Within ML-DFT-r2SCAN, La5Cr6Sn13Rh2 (space group P4/mmm) is found to have a min(E_non-FM) − EFM of -73 meV per magnetic atom.
Zr5MnGe2 (space group I4/mcm) was studied in ML-DFT-r2SCAN, where its min(E_non-FM) − EFM equals -6 meV per magnetic atom.